| Formula | Symmetry | Case | Theory | Remark | Transition level above valence band (+1/0) [eV] |
|---|---|---|---|---|---|
| MgTe | No. 186 | Ba_Te defect | ML-r2SCAN+rVV10 with HSE06 band edges | further charges may be stable | 2.24 |
| HfS2 | No. 164 | N_S defect | ML-HSE06 | further charges may be stable | 0.03 |
| Ba2CrSbO6 | No. 194 | Ge_Sb defect | ML-DD-RSH-CAM | further charges may be stable | 1.20 |
| Cu2HgIn2S5 | No. 8 | F_S defect | ML-r2SCAN with HSE06 band edges | further charges may be stable | 0.71 |
| LiFeO | I4/mmm | Mg on Fe's site | ML-r2SCAN with HSE06 band edges | further charges may be stable | 0.76 |
| SbAsO3 | No. 14 | H_i defect | ML-DD-RSH-CAM | further charges may be stable | 3.72 |
| melilite-type Ba2MgSi2O7 | - | As_Si defect | ML-HSE06 | further charges may be stable | 3.86 |
| Bi2Se2S | No. 160 | Cl_S defect | ML-HSE06 | further charges may be stable | 1.09 |